Machine-learning estimates, not calculations

estimated r²SCAN+rVV10 gives P21/m TaSe3(001) on P-6m2 WC(10-10) a work of separation of 1.05 J m-2.
estimated r²SCAN+rVV10 gives tantalum dioxide (110) grown on fcc cobalt(100) a work of separation of 1.98 J m-2.
estimated r²SCAN+rVV10 gives Sr2Sn(100) grown on calcium metaantimonate (10-12) a work of separation of 2.57 J m-2.
estimated r²SCAN+rVV10 gives TaIr3(110) grown on zinc metavanadate (001) (remark: this method failed a lab check: work of separation) a work of separation of 2.15 J m-2.
estimated r²SCAN+rVV10 gives silver copper sulfide (010) grown on AlGaAs2(001) [zincblende (100)] a work of separation of 1.07 J m-2.
estimated r²SCAN+rVV10 gives dinickel boride (110) grown on InPS4(100) (remark: this method failed a lab check: work of separation) a work of separation of 1.98 J m-2.
estimated r²SCAN+rVV10 gives FeNi3(110) grown on tribarium silicate (001) (remark: this method failed a lab check: work of separation) a work of separation of 1.25 J m-2.
estimated r²SCAN+rVV10 gives R-3m B13C2(01-15) on Fm-3m Ir(111) a work of separation of 4.47 J m-2.
estimated r²SCAN+rVV10 predicts that ruthenium dioxide (110) grown on TbNiSb(110) (remark: this method failed a lab check: work of separation) has a work of separation of 2.94 J m-2.
estimated r²SCAN+rVV10 gives chromium aluminum carbide (0001) grown on rubidium trisulfide (110) (remark: this method failed a lab check: work of separation) a work of separation of 1.82 J m-2.
estimated r²SCAN+rVV10 predicts that titanium(0001) grown on lanthanum hexaboride (111) has a work of separation of 4.07 J m-2.
estimated r²SCAN+rVV10 predicts that Te3SeO8(001) grown on RbNdO2(0001) has a work of separation of 0.46 J m-2.
estimated r²SCAN+rVV10 gives the TaN-terminated ε-Fe2N-type ditantalum nitride (11−21)–tin(100) interface (remark: this method has passed no lab check, and failed one on pairs that react) a work of separation of 2.39 J m-2.
estimated r²SCAN+rVV10 predicts that C2/c Ta6S(001) on I4/mcm Mo5Si3(101) has a work of separation of 4.86 J m-2.
estimated r²SCAN+rVV10 gives hexagonal molybdenum ditelluride (0001) grown on barium carbonate (001) a work of separation of 0.27 J m-2.
estimated r²SCAN+rVV10 gives P4/mmm TaRu(101) on I41/amd WB(001) a work of separation of 5.1 J m-2.